Machine-learning estimates, not calculations

## Fd-3m NdPt2(100) on I41/amd YSi2(103)
estimated r2SCAN+rVV10 results
work of separation W_sep: 2.96 J/m2

## Fd-3m YIr2 (100) deposited on F-43m CdS (100)
estimated r2SCAN+rVV10 results
remark: this method failed a lab check: work of separation
work of separation W_sep: 2.24 J/m2